Estimates for ideal, clean interfaces

When P2/c GdTaO4(11-1) with a P213 RuSi(110) overlayer is calculated with ML-r2SCAN+rVV10, the work of separation is 0.77 J/m².
We ran ML-r2SCAN+rVV10 on R-3c LaAlO3(01-12) with a P63/mmc TiSe(10-10) overlayer (remark: this method failed a lab check: work of separation) and found that its work of separation is 0.97 J/m².
When I4/mmm Ca4As2O(101) with a Fm-3m Au(111) overlayer is calculated with ML-r2SCAN+rVV10 (remark: this method failed a lab check: work of separation), the work of separation is 1.44 J/m².
When P63mc AlN(10-10) on Pnma Ca2Ge(001) is calculated with ML-r2SCAN+rVV10, the work of separation is 1.76 J/m².
When Pm-3m YZn(100) on Fm-3m InTe(100) is calculated with ML-r2SCAN+rVV10, the work of separation is 2.19 J/m².
When R-3c Ga2O3(01-12) with a R-3m MgCN2(11-20) overlayer is calculated with ML-r2SCAN+rVV10, the work of separation is 1.14 J/m².
When Pnnm NiSb2(110) with a Fm-3m Pd(100) overlayer is calculated with ML-r2SCAN+rVV10, the work of separation is 3.57 J/m².
When P4/mmm TiAl(101) with a Pm-3m MgPd(111) overlayer is calculated with ML-r2SCAN+rVV10, the work of separation is 3.17 J/m².
We ran ML-r2SCAN+rVV10 on R-3m Bi3Se4(0001) with a Pnma PtGe(101) overlayer and found that its work of separation is 0.79 J/m².
We ran ML-r2SCAN+rVV10 on a Cr(110)/cubic perovskite-structured SrVO3(110) stack (remark: this method has passed no lab check, and failed one on pairs that react) and found that its work of separation is 2.36 J/m².
We ran ML-r2SCAN+rVV10 on P213 RhSi(110) on I4/mcm Ta2Si(211) and found that its work of separation is 3.55 J/m².
When Pm-3m NbRh3(100) with a P63/mmc Cd(0001) overlayer is calculated with ML-r2SCAN+rVV10, the work of separation is 3.04 J/m².